| crystal | symmetry | theory | plasmonic figure of merit −ε′/ε″ at 633 nm |
|---|---|---|---|
| Sr2Tm4CuSb3 | P-4m2 | ML-r²SCAN | 0.01 |
| Nb2FeSe6 | C2/m | ML-r2SCAN+rVV10 | 0.00 |
| Zn17LiLa | R3m | ML-r²SCAN | 0.31 |
| CuInMg2 | P21/m | ML-r²SCAN | 0.73 |
| Ga8Fe3Pd4 | P3m1 | ML-r²SCAN | 0.17 |
| Ti5Y6Ge | Cmmm | ML-r²SCAN | 0.06 |
| Sc5Co3P2 | Pna21 | ML-r²SCAN | 0.00 |
| Zr3RhZn | Fmmm | ML-r²SCAN | 0.29 |
| AlIn3Zn2Sc2 | Cm | ML-r²SCAN | 0.13 |
| Sc2InCa | Cmmm | ML-r²SCAN | 0.21 |
| Ga3Ir4V | I4/mmm | ML-r²SCAN | 0.00 |
| Zn5Sb | R32 | ML-r²SCAN | 0.91 |
| Ba6Zn2Al | Immm | ML-r²SCAN | 0.48 |
| Ga2AgRhLa | R3 | ML-r²SCAN | 0.18 |
| PtCu7LaSr7 | Pm-3m | ML-r²SCAN | 0.05 |
| In4Pt4Ca | P-3m1 | ML-r²SCAN | 0.65 |
| ZnZrNi2 | P4/mmm | ML-r²SCAN | 0.07 |
| Sn2PdRh | Fm-3m | ML-r²SCAN | 0.17 |
| Cu2Mg2Eu | C2/m | ML-r²SCAN | 1.03 |
| Ag2Ca6Sn | C2/m | ML-r²SCAN | 0.69 |
| In6IrY | P4/mmm | ML-r²SCAN | 0.02 |
| InGa2La2 | I4/mmm | ML-r²SCAN | 0.06 |
| W6Ni30Nb7Ta2Ca3 | Cmmm | ML-r²SCAN | 0.03 |
| Cu4PdPtY2 | Amm2 | ML-r²SCAN | 0.12 |